Neural-network predictions for materials that may not exist (not simulated directly):

We ran ML-r2SCAN + SOC on tetragonal LaAgOS (P4/nmm) and found that its spin-splitting coefficient α for conduction electrons is 0.0000 eV Å.